crystal; symmetry; theory; remark; result
Ba2Na2FeSO3; P-1; ML-r2SCAN and HSE06; -; εs 14.6
CdZnTe2 (100) [P-4m2] [zincblende (110)] with a MgCl2 (0001) [P-3m1] overlayer, lattice match 3; -; ML-r2SCAN+rVV10 with HSE06 band edges; -; valence band offset (MgCl2 relative to CdZnTe2) -3.65 eV
Se24H28B2CaN16O2; P-1; ML-DFT-HSE06; -; estimated Eg 1.80 eV
Al0.625Ga0.375As0.8125Sb0.1875/In0.9375Al0.0625As0.4375P0.5625 heterojunction grown on InP(001); -; ML-HSE06 + spin-orbit coupling; this method failed a lab check; conduction band offset (In0.9375Al0.0625As0.4375P0.5625 relative to Al0.625Ga0.375As0.8125Sb0.1875) -0.64 eV
BaSnO3/SrHfxTi1−xO3 (x = 0.5) heterojunction grown on CaHf0.75Ge0.25O3(001); -; an ML model of a dielectric-dependent hybrid + spin-orbit coupling; this method failed a lab check; valence band offset (BaSnO3 relative to SrHf0.5Ti0.5O3) -0.51 eV
InxAl1−xN (x = 0.3125)/AlN heterojunction grown on GaN(0001); -; ML-HSE06 + spin-orbit coupling; this method failed a lab check; conduction band offset (AlN relative to In0.3125Al0.6875N) 1.57 eV
NaYSiS4; P21; ML-DFT-HSE06; -; estimated Eg 3.74 eV
Gd3Mg2Po3O11N; Pc; ML-DFT-r2SCAN; -; estimated Eg 2.43 eV